At the ML-r²SCAN+rVV10 level, BaPd2BiSb (P21/m) shows a B0 of 77 GPa.

At the ML-r²SCAN+U+rVV10 level, a (2-13) slab of MgSc2O4 (P-1) shows a specific surface energy of 1.33 J m⁻².

At the ML-r²SCAN+rVV10 with HSE06 band edges level, N on Te's site in Sb2Te2S (R-3m) (remark: further charges may be stable) shows an E(−1/0) - E_VBM of 0.00 eV.

According to ML-r²SCAN+rVV10 with HSE06 band edges, the SrZnF4 (112)/trigonal SiO2 (10-10) heterojunction has a valence band offset Ev(SrZnF4) − Ev(SiO2) of -0.73 eV.

According to ML-r2SCAN meta-GGA, glassy Hf–Ta–Zr–O (23.4 at.% Hf, 7.4 at.% Ta, 1.3 at.% Zr and 67.9 at.% O) (remark: a learned potential made the glass) has a total dielectric constant (electronic + ionic) of 19.4.

According to ML-r²SCAN+rVV10, Sr3NCl3 (Pm-3m) has a hole effective mass of 0.87 m_e.

At the ML-r2SCAN meta-GGA level, amorphous Co34B39Fe27 (remark: a learned potential made the glass; the modulus is about 15% above a fully relaxed glass's) shows a Young's modulus of 223 GPa.

According to ML-HSEsol, Mg7Fe2O9 (Fm-3m) has a predicted band gap Eg of 3.43 eV.